Values estimated by a neural network for real and hypothetical materials (not calculations).

Calculations on the calcium thulium oxide Ca3Tm4O9 in R32 with ML-r²SCAN yield an electron mass (along c) of 0.50 m_e.
Calculations on AsBr5Sr4 in C2/m with ML-r2SCAN+rVV10 yield an electron mass (along c) of 0.40 m_e.
With ML-r2SCAN+U, we obtain for the calcium nickel vanadium oxide Ca6NiVO8 in P4/mmm an electron mass (along c) of 3.3 m_e.
With ML-r2SCAN+rVV10, we obtain for the potassium lithium thorium bromide KLiThBr6 in P-31c an electron mass (along c) of 47 m_e.
Calculations on NiGaClO6 in P-31c with ML-r²SCAN yield an electron mass (along c) of 4.0 m_e.
Calculations on NaMnCdF5 in P-1 with ML-r²SCAN yield an electron mass (along c) of 0.55 m_e.
Calculations on FrRuO4F in C2/m with ML-r²SCAN yield an electron mass (along c) of 7.9 m_e.
Calculations on Al2BaMgN6Ti2 in Cmcm with ML-r²SCAN yield an electron mass (along c) of 1.17 m_e.
Calculations on the dysprosium gallium carbide DyGa3C3 in P63/mmc with ML-r²SCAN yield an electron mass (along c) of 0.55 m_e.
Calculations on F6RbTe in R-3m with ML-r²SCAN yield an electron mass (along c) of 2.44 m_e.
Calculations on the lithium rhodium manganese oxide LiRhMnO3 in Cmcm with ML-r2SCAN+U yield an electron mass (along c) of 1.31 m_e.
Calculations on AgB2F8Na in P-3m1 with ML-r²SCAN yield an electron mass (along c) of 0.79 m_e.
Calculations on CsSbO3 in R-3 with ML-r2SCAN+rVV10 yield an electron mass (along c) of 0.59 m_e.
Calculations on AsBiO2S in P21/c with ML-r²SCAN yield an electron mass (along c) of 0.48 m_e.
Calculations on AgFeGeO4 in I-4 with ML-r2SCAN+U yield an electron mass (along c) of 1.83 m_e.
Calculations on BaMnF4 (barium manganese tetrafluoride) in I41/amd with ML-r2SCAN+U yield an electron mass (along c) of 0.59 m_e.
Calculations on the indium silver ruthenium sulfide InAgRuS4 in P-1 with ML-r2SCAN+rVV10 yield an electron mass (along c) of 1.15 m_e.
With ML-r²SCAN, we obtain for Na3Cd2F7 in I4/mmm an electron mass (along c) of 0.70 m_e.
With ML-r²SCAN, we obtain for the zinc cobalt oxide Zn2Co2O5 in R3m an electron mass (along c) of 2.24 m_e.
With ML-r2SCAN+rVV10, we obtain for MgCdS2 in R-3m an electron mass (along c) of 0.30 m_e.
With ML-r²SCAN, we obtain for BaInScO4 in Pnma an electron mass (along c) of 0.48 m_e.
Calculations on Cs2SeBr2N4 in I4/mmm with ML-r2SCAN+rVV10 yield an electron mass (along c) of 1.34 m_e.
With ML-r²SCAN, we obtain for Ca2Ge7Ir2O24Pb in P-31c an electron mass (along c) of 13.4 m_e.
Calculations on the sodium chromium gallium sulfide Na4CrGa3S8 in R3m with ML-r²SCAN yield an electron mass (along c) of 2.9 m_e.
With ML-r²SCAN, we obtain for Ag2As2O10W in C2/m an electron mass (along c) of 2.27 m_e.
Calculations on the cesium rubidium rhodium oxide Cs3RbRh2O8 in P-3m1 with ML-r²SCAN yield an electron mass (along c) of 18.6 m_e.
Calculations on BiCa2O10SbTa2 in P222 with ML-r²SCAN yield an electron mass (along c) of 3.1 m_e.
With ML-r²SCAN, we obtain for the lithium niobium chloride LiNb3Cl8 in Cmce an electron mass (along c) of 12.5 m_e.
Calculations on LiPaP2 in R-3m with ML-r2SCAN+rVV10 yield an electron mass (along c) of 2.13 m_e.
With ML-r2SCAN+U, we obtain for the tantalum vanadium oxide Ta2V4O9 in Pbcn an electron mass (along c) of 4.2 m_e.
Calculations on Na6TeO6 (sodium orthotellurate) in R-3 with ML-r²SCAN yield an electron mass (along c) of 0.43 m_e.
With ML-r2SCAN+rVV10, we obtain for the potassium indium tungsten selenide KIn2WSe4 in Ama2 an electron mass (along c) of 1.02 m_e.